{"compound": "CdZn₄MgTe₂Se₄", "space_group": "R3m", "method": "ML-r2SCAN+rVV10 shifted to the HSE06 gap", "birefringence at long wavelengths": 0.0269}
{"compound": "Al₃Ti₅", "space_group": "Cmmm", "method": "ML-DFT (r2SCAN)", "elastic constant (C66) [GPa]": 98.0}
{"compound": "Rh₆Pt₃Mg₄Ba₁₉", "space_group": "P4̄2m", "method": "ML-DFT (r2SCAN)", "interband ε2 (2 eV)": 11.9}
{"compound": "interface of In₀.₇₅Ga₀.₂₅As₀.₆₈₇₅P₀.₃₁₂₅ with InSb₀.₄₃₇₅As₀.₅₆₂₅, (001) orientation, at the in-plane lattice constant of In₀.₃₇₅Ga₀.₆₂₅As", "method": "ML-HSE06+SOC", "predicted first layer's gap [eV]": 0.77}
{"compound": "BiLu₂Te", "space_group": "R3̄m", "method": "ML-DFT (r2SCAN)", "density [g/cm³]": 9.9}
{"compound": "WSr₂O₅", "space_group": "P1", "method": "ML-DFT (r2SCAN)", "predicted band gap with spin-orbit coupling [eV]": 3.16}
{"compound": "Ni₂FeWP₄", "space_group": "P6̄m2", "method": "ML-DFT (r2SCAN)", "unscreened plasma energy of free electrons [eV]": 3.10}
{"compound": "GaAl₂LaBa", "space_group": "Cmcm", "method": "ML-DFT (r2SCAN)", "mean interband ε2 from 800 to 2500 nm": 23.2}